Estimates from a network trained on simulations for materials that may not exist (not first-principles results).

We ran ML-DFT-r2SCAN on a-S-Te-Ge-Ga (28 at.% Te, 25 at.% Ge and 8 at.% Ga, balance S) (remark: a learned potential made the glass) and found that its static relative permittivity ε_r is 14.0. We ran ML-r2SCAN+U+rVV10 on GaBr3 (I41/amd) (remark: without LO-TO splitting) and found that its maximum zone-center phonon frequency (no LO-TO splitting) is 299 cm-1.